Estimated by a model fitted to DFT

P63/mmc Co(0001) on Cmmm Ta5B6(010) was studied in ML-r2SCAN+rVV10, where its work of separation (WoS) equals 5.72 J/m².

an Ag(110) (Fm$\bar{3}$m)/Ag$_{2}$SeO$_{4}$(111) (Fddd) junction was studied in ML-r2SCAN+rVV10 (remark: this method failed a lab check: work of separation), where its work of separation (WoS) equals 1.33 J/m².

a NbAs(001) (I4$_{1}$md)/ScAl$_{3}$C$_{3}$(10$\bar{1}$2) (P6$_{3}$/mmc) junction was studied in ML-r2SCAN+rVV10 (remark: this method failed a lab check: work of separation), where its work of separation (WoS) equals 3.9 J/m².

Within ML-r2SCAN+rVV10, a ZrTe(10$\bar{1}$1) (P$\bar{6}$m2)/ScAlN$_{2}$(100) (Pmc2$_{1}$) [wurtzite (11-20)] junction (remark: this method failed a lab check: work of separation) is found to have a work of separation (WoS) of 1.91 J/m².

Within ML-r2SCAN+rVV10, a LuIr$_{2}$(110) (Fd$\bar{3}$m)/LaRh(010) (Cmcm) junction is found to have a work of separation (WoS) of 3.16 J/m².

P63/mmc Dy(0001) on I4/mmm Pt2Si(112) was studied in ML-r2SCAN+rVV10, where its work of separation (WoS) equals 4.18 J/m².

a B(01$\bar{1}$2) (R$\bar{3}$m)/SrIn$_{2}$P$_{2}$(0001) (P6$_{3}$/mmc) junction was studied in ML-r2SCAN+rVV10, where its work of separation (WoS) equals 2.33 J/m².

a Pt$_{3}$Ge$_{2}$(100) (Pnma)/Cu$_{2}$GeS$_{3}$(010) (Cc) junction was studied in ML-r2SCAN+rVV10 (remark: this method failed a lab check: work of separation), where its work of separation (WoS) equals 1.75 J/m².

Within ML-r2SCAN+rVV10, an Er(10$\bar{1}$0) (P6$_{3}$/mmc)/SrTiO$_{3}$(100) (Pm$\bar{3}$m) junction (remark: this method failed a lab check: work of separation) is found to have a work of separation (WoS) of 2.84 J/m².

a Hf$_{2}$Te(100) (C2/m)/TaN(100) (Fm$\bar{3}$m) junction was studied in ML-r2SCAN+rVV10, where its work of separation (WoS) equals 2 J/m².

Within ML-r2SCAN+rVV10, a LaZn(110) (Pm$\bar{3}$m)/Pd$_{2}$Si(11$\bar{2}$1) (P$\bar{6}$2m) junction is found to have a work of separation (WoS) of 2.55 J/m².

Within ML-r2SCAN+rVV10, a LaB$_{6}$(111) (Pm$\bar{3}$m)/TaNi$_{2}$(110) (I4/mmm) junction is found to have a work of separation (WoS) of 2.99 J/m².

Within ML-r2SCAN+rVV10, P63/mmc Tl(10-11) on I41/amd MoB(001) is found to have a work of separation (WoS) of 1.66 J/m².

Ir(111) deposited on Sc-terminated ScB$_{2}$(0001) (aluminium diboride type) was studied in ML-r2SCAN+rVV10 (remark: this method has passed no lab check, and failed one on pairs that react), where its interfacial cleavage energy equals 5.14 J/m².

a GaSe(0001) (P$\bar{6}$m2)/Er$_{2}$O$_{2}$Se(01$\bar{1}$1) (P$\bar{3}$m1) junction was studied in ML-r2SCAN+rVV10, where its work of separation (WoS) equals 0.3 J/m².

a Ta$_{4}$AlC$_{3}$(0001) (P6$_{3}$/mmc)/CdSe(0001)A (P6$_{3}$mc) junction was studied in ML-r2SCAN+rVV10 (remark: this method failed a lab check: work of separation), where its work of separation (WoS) equals 2.71 J/m².

Within ML-r2SCAN+rVV10, Sc(0001) deposited on InTaO$_{4}$(010) (wolframite type) (remark: this method failed a lab check: a work of adhesion's change between two substrates) is found to have an interfacial cleavage energy of 3.44 J/m².

a Ti$_{2}$O$_{3}$(0001) (R$\bar{3}$c)/BaF$_{2}$(111) (Fm$\bar{3}$m) junction was studied in ML-r2SCAN+rVV10 (remark: this method failed a lab check: work of separation), where its work of separation (WoS) equals 1.02 J/m².

a SrNb$_{2}$O$_{6}$(010) (P2$_{1}$/c)/BN(110) (F$\bar{4}$3m) junction was studied in ML-r2SCAN+rVV10, where its work of separation (WoS) equals 1.33 J/m².

Within ML-r2SCAN+rVV10, a Ni$_{2}$Ge(101) (Pnma)/Ni$_{3}$Ge(111) (Pm$\bar{3}$m) junction is found to have a work of separation (WoS) of 3.38 J/m².

Within ML-r2SCAN+rVV10, a BiInO$_{3}$(100) (Pna2$_{1}$)/ZnSe(110) (F$\bar{4}$3m) junction is found to have a work of separation (WoS) of 0.96 J/m².

a LaOBr(001) (P4/nmm)/ThOS(001) (P4/nmm) junction was studied in ML-r2SCAN+rVV10, where its work of separation (WoS) equals 0.66 J/m².

a Ni(100) (Fm$\bar{3}$m)/TiSi$_{2}$(010) (Fddd) junction was studied in ML-r2SCAN+rVV10, where its work of separation (WoS) equals 4.58 J/m².

a Pd$_{4}$S(100) (P$\bar{4}$2$_{1}$c)/Yb(100) (Fm$\bar{3}$m) junction was studied in ML-r2SCAN+rVV10, where its work of separation (WoS) equals 3.27 J/m².